compound	theory	remark	work of interfacial separation [J/m²]
orthorhombic BaTiO3(100) on top of rhombohedral BaTiO3(11-20)	ML-r2SCAN+rVV10	this method failed a lab check	1.53
cubic RuSi(110) on top of rhombohedral NaInS2(10-14)	ML-r2SCAN+rVV10	this method failed a lab check	1.12
tetragonal MgF2(110) on top of cubic LaNi2(111)	ML-r2SCAN+rVV10	this method failed a lab check	1.00
hexagonal Sm(0001) on top of tetragonal CuGaS2(110)	ML-r2SCAN+rVV10	this method failed a lab check	2.50
hexagonal NbSi2(0001) on top of orthorhombic CuSbS2(001)	ML-r2SCAN+rVV10	this method failed a lab check	1.56
P-3m1 TiS2(0001) on I4/mcm CuAl2(110)	ML-r2SCAN+rVV10	this method failed a lab check	1.18
trigonal Ge2As2Te5(0001) on top of hexagonal Zn(0001), coincidence cell 2	ML-r2SCAN+rVV10	this method failed a lab check	0.51
tetragonal LaOCl(001) on top of rhombohedral BiFeO3(11-20)	ML-r2SCAN+rVV10	this method failed a lab check	0.81